We study Pb9Al8Be3O30, whose ML-estimated coefficient of thermal expansion is 8.3 10⁻⁶/K.
We study MoGa6Se10, whose ML-estimated coefficient of thermal expansion is 10.1 10⁻⁶/K.